| formula | space group | functional | result |
|---|---|---|---|
| M-NdTaO₄ | - | ML-r2SCAN meta-GGA | largest phonon band gap 37 cm⁻¹ |
| monoclinic K₂Sc₂PtS₆ | C2/m, #12 | ML-r2SCAN + SOC | Eg (r2SCAN+SOC) 1.6 eV |